Neural-network predictions for possibly hypothetical materials (not calculations).

At the ML-r²SCAN level, ZrSc5Ni7Ag4Pt [P-4m2] shows a Fermi velocity vF (rms) of 3.97 ×10⁵ m/s.

At the ML-r²SCAN level, ZrTi3N [Cmcm] shows a shear-wave speed cs of 3.67 km/s.

According to ML-r2SCAN+rVV10, amorphous Al66Ca20Si14 oxynitride with 14% N (remark: a learned potential made the glass) has an average bond distance of 1.953 Å.

According to ML-r²SCAN, ScIrO4 [P2_1/c] (at 300 K) has a constant-volume heat capacity of 2.73 MJ/(m³ K).